# Properties predicted by machine learning for possibly hypothetical materials

When K2U3O14Ir2 [R3c] is calculated with ML-r2SCAN, the strongest infrared line is 622 cm-1.
We ran ML-r2SCAN on RbRh [Pm-3m] and found that its strongest infrared line is 120 cm-1.
We ran ML-r2SCAN+rVV10 and r2SCAN on K4Ru2OF10 [I4/mmm] and found that its strongest infrared line is 843 cm-1.
When Ba2GeO3 [P63] is calculated with ML-r2SCAN, the strongest infrared line is 549 cm-1.
We ran ML-r2SCAN+rVV10 and r2SCAN on diindium pentatelluride (In2Te5) [Cc] and found that its strongest infrared line is 67 cm-1.
We ran ML-r2SCAN on AgNa3O2 [Pnma] and found that its strongest infrared line is 407 cm-1.
We ran ML-r2SCAN on Al2LiNa4KH12 [C2/c] and found that its strongest infrared line is 898 cm-1.
When As2SO2 [P2/m] is calculated with ML-r2SCAN+rVV10 and r2SCAN, the strongest infrared line is 583 cm-1.
We ran ML-r2SCAN and HSE06 on DyGdO3 [Pnma] and found that its strongest infrared line is 296 cm-1.
When Ba2NiPtO6 [P31m] is calculated with ML-r2SCAN+U and HSE06, the strongest infrared line is 458 cm-1.
When Sn3ZrCa3K6S14 [R3] is calculated with ML-r2SCAN, the strongest infrared line is 254 cm-1.
We ran ML-r2SCAN on AlCdCuS3 [C2221] and found that its strongest infrared line is 420 cm-1.
When In2Sr3Si3O12 [Ia-3d] is calculated with ML-r2SCAN, the strongest infrared line is 811 cm-1.
We ran ML-PBEsol+U on ScNi2AsO6 [R3] and found that its strongest infrared line is 471 cm-1.
We ran ML-r2SCAN on Mg3CdO4 [I4/mmm] and found that its strongest infrared line is 319 cm-1.
When CoZnLi2F6 [P-3m1] is calculated with ML-r2SCAN+U and HSE06, the strongest infrared line is 336 cm-1.
When Bi2MgBa2 [Cmc21] is calculated with ML-r2SCAN+rVV10 and r2SCAN, the strongest infrared line is 155 cm-1.
When Gd4Ti3O12 [P-1] is calculated with ML-r2SCAN, the strongest infrared line is 340 cm-1.
We ran ML-r2SCAN on AgLi2SiO4 [Pc] and found that its strongest infrared line is 849 cm-1.
When Bi2Al2BaO7 [P21] is calculated with ML-r2SCAN, the strongest infrared line is 699 cm-1.
We ran ML-r2SCAN and PBEsol+U on Sn2MnLa6Se14 [P3] and found that its strongest infrared line is 141 cm-1.
We ran ML-PBEsol+U on Fe5MgO9 [P21/c] and found that its strongest infrared line is 424 cm-1.
We ran ML-r2SCAN+rVV10 and r2SCAN on GeMoO5 [Pbcn] and found that its strongest infrared line is 692 cm-1.
When Si2BAs [Pna21] is calculated with ML-r2SCAN+rVV10 and r2SCAN, the strongest infrared line is 677 cm-1.
When zinc orthotitanate (Zn2TiO4) [Pnma] is calculated with ML-r2SCAN, the strongest infrared line is 711 cm-1.
We ran ML-r2SCAN and HSE06 on V2TePO9 [Pmm2] and found that its strongest infrared line is 828 cm-1.
We ran ML-r2SCAN+U and HSE06 on MgSi2Ni3O8 [P1] and found that its strongest infrared line is 899 cm-1.
When FeVS2O6F6 [Cmme] is calculated with ML-r2SCAN+rVV10 and HSE06, the strongest infrared line is 1044 cm-1.
We ran ML-r2SCAN+rVV10 and r2SCAN on Pb2Rb6Cs4Cl9F5 [C2221] and found that its strongest infrared line is 199 cm-1.
When SnAuLa3S7 [P63] is calculated with ML-r2SCAN, the strongest infrared line is 200 cm-1.
When AcTa3O9 [Pnma] is calculated with ML-r2SCAN, the strongest infrared line is 252 cm-1.
We ran ML-r2SCAN and HSE06 on CoSbF7 [Imma] and found that its strongest infrared line is 586 cm-1.